The following values are all machine-learning estimates of the named functional's results, rather than calculations or measurements. Some random noise has been added.

The predicted segregation energy per atom (most stable interface position minus a position inside the semiconductor) for one Ti atom in an interstitial position at the interface between HfNi2Si2 and Si(001) (remark: an idealized interface), using ML-estimated r2SCAN, is -2.0 eV.
For an extra Zr atom between lattice sites at the interface that Si(111) forms with Ir (remark: an idealized interface), ML-estimated r2SCAN gives the segregation energy per dopant atom as -2.78 eV.
Turning to interstitial Pt at the plane of contact between YGa2 and Si(111) (remark: an idealized interface), the ML-estimated r2SCAN segregation energy per atom (most stable interface position minus a position inside the semiconductor) amounts to -1.7 eV.
Estimated segregation energy (best interface site versus semiconductor bulk, negative values favour pile-up) for an interstitial Cl atom at the buried interface of TaGe2-covered Si(110) (remark: an idealized interface) (ML-estimated r2SCAN): -3.67 eV.
The interfacial segregation energy (energy at the preferred interface site, taking the semiconductor interior as zero) obtained with ML-estimated r2SCAN for substitutional Bi at the boundary between SiGe(110) and a film of Sc (remark: an idealized interface) is -1.8 eV.
Result for an interstitial Au atom placed at the Nb6C5-on-Si(111) interface (remark: an idealized interface), ML-estimated r2SCAN level, dopant segregation energy (best interface site relative to the semiconductor interior, negative if the interface is preferred): -3.0 eV.
The ML-estimated r2SCAN number for the dopant segregation energy of an interface between YTe (relaxed from COD 9008769) and Si(111) containing interstitial S (remark: an idealized interface) is -5.0 eV.
At the ML-estimated r2SCAN level, the dopant segregation energy for Se on the Si sublattice at the interface between Rh2Si and SiGe(001) (remark: an idealized interface) is -1.8 eV.
Going by ML-estimated r2SCAN, the interface segregation energy (lowest-energy interface site minus semiconductor bulk site) for substitutional B at the interface of Si(110) with an overlayer of Sc3RuC4 (relaxed from COD 4302610) (remark: an idealized interface) should be -0.1 eV.
Evaluating the segregation energy (best interface site versus semiconductor bulk, negative values favour pile-up) for an interface between Mo2C (ζ-Fe2N type) and Si(110) containing a substitutional Al atom (remark: an idealized interface) with ML-estimated r2SCAN gives -1.00 eV.
ML-estimated r2SCAN segregation energy per dopant atom for Pt at an interstitial site at the Si(110) face beneath a layer of YZn (relaxed from COD 1541248) (remark: an idealized interface): -2.6 eV.
For a system consisting of interstitial S at the buried interface of NiGa-covered Ge(001) (remark: an idealized interface), the ML-estimated r2SCAN interfacial dopant segregation energy is -2.1 eV.
The interface segregation energy (lowest-energy interface site minus semiconductor bulk site) for the Sr5Si3 (relaxed from COD 8101453)/SiGe(001) heterointerface hosting a single Pt interstitial (remark: an idealized interface), according to ML-estimated r2SCAN, is about -2.0 eV.
The predicted dopant segregation energy (positive if the dopant prefers the semiconductor interior to every interface site) for an extra Co atom between lattice sites at the interface that Si(111) forms with YGe (CrB type) (remark: an idealized interface), using ML-estimated r2SCAN, is -1.54 eV.
The ML-estimated r2SCAN interfacial dopant segregation energy for S at an interstitial site at the Ge(110) face beneath a layer of Sr5Ge3 (remark: an idealized interface) is -4.0 eV.
We report the ML-estimated r2SCAN interface segregation energy for an interstitial Hf atom at the plane of contact between LaSe (relaxed from COD 1539378) and Si(111) (remark: an idealized interface) as about -1.6 eV.
In the ML-estimated r2SCAN description of Zn on a host lattice site placed at the ErGa3-on-Ge(001) interface (remark: an idealized interface), the interfacial segregation energy is -1.09 eV.
Within ML-estimated r2SCAN, the bulk-to-interface segregation energy for the Be-on-Si substitution at the interface of Si(001) with an overlayer of TaGe2 (remark: an idealized interface) comes to -1.47 eV.
